Machine-learning estimates, not calculations

Compound & Functional & Remark & Result \\
\hline
TiN(001) on SnO2(100) (rutile structure) & ML-estimated r²SCAN+rVV10 & this method failed a lab check: a work of adhesion's change between two substrates & interfacial cleavage energy 1.76 J/m² \\
film of cubic LaCd(111) on C15 ZrW2(111) & ML-estimated r²SCAN+rVV10 & - & work of separation (WoS) 3.74 J/m² \\
film of D03 Fe3Al(100) on cubic KCl(100) & ML-estimated r²SCAN+rVV10 & this method failed a lab check: work of separation & work of separation (WoS) 0.5 J/m² \\
Na(110)/zircon-structured HfSiO4(101) interface & ML-estimated r²SCAN+rVV10 & this method failed a lab check: a work of adhesion's change between two substrates & interfacial cleavage energy 1.05 J/m² \\
film of cubic FeRh(110) on cubic LuMg(110) & ML-estimated r²SCAN+rVV10 & - & work of separation (WoS) 3.21 J/m² \\
film of tetragonal TiAl3(112) on cubic MgPd(110) & ML-estimated r²SCAN+rVV10 & - & work of separation (WoS) 2.78 J/m² \\
film of tetragonal Sn(101) on cubic BaNbO3(111) & ML-estimated r²SCAN+rVV10 & - & work of separation (WoS) 2.14 J/m² \\
film of cubic BAs(111)B on rhombohedral RbDyO2(0001) & ML-estimated r²SCAN+rVV10 & - & work of separation (WoS) 0.57 J/m² \\
film of tetragonal NbPd3(112) on tetragonal Nb5Te4(110) & ML-estimated r²SCAN+rVV10 & - & work of separation (WoS) 2.01 J/m² \\
film of fcc Ag(110) on cubic V3Si(110) & ML-estimated r²SCAN+rVV10 & - & work of separation (WoS) 3 J/m² \\
film of orthorhombic ScGe(001) on cubic Mo3Ge(100) & ML-estimated r²SCAN+rVV10 & - & work of separation (WoS) 3.55 J/m² \\
film of tetragonal NbAs(001) on rhombohedral NaInS2(10-14) & ML-estimated r²SCAN+rVV10 & this method failed a lab check: work of separation & work of separation (WoS) 2.24 J/m² \\
film of cubic YB12(100) on cubic La(100) & ML-estimated r²SCAN+rVV10 & - & work of separation (WoS) 3.39 J/m² \\
film of γ′-Cu3Al(100) on orthorhombic Cu3Ge(100) & ML-estimated r²SCAN+rVV10 & - & work of separation (WoS) 3.1 J/m² \\
Pm-3n Nb3Au(100) on Pm-3m TiTc(111) & ML-estimated r²SCAN+rVV10 & - & work of separation (WoS) 5.21 J/m² \\
film of hexagonal AlB2(0001) on orthorhombic Ru5Si3(010) & ML-estimated r²SCAN+rVV10 & - & work of separation (WoS) 4.26 J/m² \\